{"compound": "Cu3 Nb2", "space_group": "#139", "system": "(110) facet", "method": "ML-r2SCAN meta-GGA", "γ_surf [J/m²]": 1.99}
{"compound": "ordered In0.5Sc0.5N", "space_group": "#166", "system": "(10-17) facet", "method": "ML-DFT (PBEsol)", "γ_surf [J/m²]": 1.49}
{"compound": "Sn1 Y1 Zr1", "space_group": "#139", "system": "(110) facet", "method": "ML-r2SCAN meta-GGA", "γ_surf [J/m²]": 1.22}
{"compound": "O32 Sn7 Sr16 Te1", "space_group": "#10", "system": "(011) facet", "method": "ML-r2SCAN meta-GGA", "γ_surf [J/m²]": 0.93}
{"compound": "ordered InP0.5Sb0.5", "space_group": "#122", "system": "(101) facet", "method": "ML-r2SCAN meta-GGA", "γ_surf [J/m²]": 0.67}
{"compound": "La3 Ni1 Si3", "space_group": "#12", "system": "(001) facet", "method": "ML-r2SCAN meta-GGA", "γ_surf [J/m²]": 0.72}
{"compound": "Mg1 Pt1 Zn1", "space_group": "#31", "system": "(120) facet", "method": "ML-r2SCAN meta-GGA", "γ_surf [J/m²]": 1.19}
{"compound": "As1 Ge4 In1", "space_group": "#186", "system": "(11-21) facet", "method": "ML-r2SCAN+rVV10", "γ_surf [J/m²]": 1.02}
{"compound": "La3RuFe2C6", "space_group": "Amm2", "system": "(111) surface", "method": "ML-r2SCAN meta-GGA", "γ_surf [J/m²]": 1.25}
{"compound": "Ag1 Cd1 Rh1 Si1", "space_group": "#216", "system": "(111) facet", "method": "ML-r2SCAN meta-GGA", "γ_surf [J/m²]": 0.69}
{"compound": "Ag2 Mg4 Se6 Zn1", "space_group": "#82", "system": "(112) facet", "method": "ML-r2SCAN meta-GGA", "γ_surf [J/m²]": 0.54}
{"compound": "Hf5 O32 Pt3 Si8", "space_group": "#115", "system": "(201) facet", "method": "ML-r2SCAN+rVV10", "γ_surf [J/m²]": 1.82}
{"compound": "Ba1 Co4 O7 Y1", "space_group": "#36", "system": "(110) facet", "method": "ML-r2SCAN+U", "γ_surf [J/m²]": 0.97}
{"compound": "As1 Br1 O4 Te1", "space_group": "#11", "system": "(11-2) facet", "method": "ML-r2SCAN meta-GGA", "γ_surf [J/m²]": 0.20}
{"compound": "S1 Sc3", "space_group": "#63", "system": "(112) facet", "method": "ML-r2SCAN+rVV10", "γ_surf [J/m²]": 1.38}
{"compound": "Au3 Ba3 Ga2", "space_group": "#63", "system": "(011) facet", "method": "ML-r2SCAN meta-GGA", "γ_surf [J/m²]": 0.50}